According to ML-r2SCAN+rVV10 shifted to the HSE06 gap, SrHSeI (R3m) has a refractive index at 589 nm of 1.95.

According to ML-r2SCAN+rVV10, amorphous Lu13B10.7Si9.5Al5O61.9 (remark: a learned potential made the glass) has a mean bond length ⟨d⟩ of 1.902 angstrom.

At the ML-r2SCAN+U level, triclinic GdSc3Cr2NiSeO14 (No. 2) shows a spacing between the uppermost valence band and the next one of like spin of 0.080 eV.

At the ML-DFT-r2SCAN level, tetragonal Sc4Ir3Rh16 (No. 123) shows a DOS at EF of 0.91 per eV per atom.